Machine-learning estimates, not calculations

Formula & Symmetry & System & Theory & Binding energy (positive if they attract) (between neutral defects) [eV] \\
\hline
hafnium(IV) oxide & Pca2₁ & lutetium-nickel pair (Lu(Hf)–Niᵢ) & ML-HSE & 3.08 \\